ML-r²SCAN+rVV10 predicts that FrMgBiCl₆ (space group P312, #149) has an effective mass of electrons of 1.53 mₑ.